Estimates from a network trained on simulations for possibly hypothetical materials (not calculations)

With an ML model of a dielectric-dependent hybrid + spin-orbit coupling, we obtain for KTa0.25Nb0.75O3/LaSc0.25Lu0.75O3 on GdScO3(001) (remark: this method failed a lab check) a ΔE<sub>v</sub> (KTa<sub>0.25</sub>Nb<sub>0.75</sub>O<sub>3</sub> relative to LaSc<sub>0.25</sub>Lu<sub>0.75</sub>O<sub>3</sub>) of -0.45 eV. With ML-DFT (r2SCAN), we obtain for YAl<sub>2</sub>Zn<sub>3</sub>Ag<sub>3</sub>Te<sub>9</sub> (space group I-42d, tetragonal) (remark: without LO-TO splitting) an ω<sub>max</sub>(Γ) of 309 1/cm. Calculations on NbRu (101) on a GeAsSe (001) substrate with ML-r2SCAN+rVV10 with HSE06 band edges (remark: this method failed a lab check) yield an electron injection barrier of 1.29 eV. With ML-r2SCAN+rVV10, we obtain for the (110) surface of Mg4Nb6O19 (space group I23) (from the bulk band edges) an ionization potential (IP) of 7.76 eV. Calculations on the (10-10) surface plane of Hf<sub>2</sub>CAs (space group P6<sub>3</sub>/mmc, hexagonal) with ML-RPBE yield an adsorption energy of atomic sulfur at the GGA-RPBE level of -1.51 eV. Calculations on SrO (100) on an AlP (111)A substrate, fit 3 with ML-r2SCAN+rVV10 with HSE06 band edges yield a ΔE<sub>v</sub> (SrO relative to AlP) of -2.70 eV. Calculations on a film of TaSn<sub>2</sub> on H-terminated diamond (001) with ML-r2SCAN with HSE06 band edges (remark: this method failed a lab check) yield an electron injection barrier of 4.91 eV. Calculations on TiRu on Si(001), with segregated Li with ML-r2SCAN with HSE06 band edges (remark: this method failed a lab check) yield an electron injection barrier of 0.38 eV. Calculations on intermetallic Cs<sub>2</sub>AuTl<sub>2</sub>Rh<sub>4</sub> (space group Pmmm, orthorhombic) with ML-DFT (PBEsol) yield a formation energy of 0.08 eV/atom. Calculations on amorphous Sc49Ta35Ba16 oxide with ML-DFT (r2SCAN) (remark: a learned potential made the glass) yield an ε<sub>s</sub> of 18.3. With ML-r2SCAN+rVV10 with HSE06 band edges, we obtain for I4/mmm Sr4As2O(001) on Pnma GeSe(100) a ΔE<sub>v</sub> (Sr<sub>4</sub>As<sub>2</sub>O relative to GeSe) of 0.08 eV. With ML-r2SCAN+rVV10, we obtain for amorphous Si-Hf-Zn-O (cation ratio Si:Hf:Zn = 47:40:13) (remark: a learned potential made the glass) a modulus of elasticity of 92 GPa.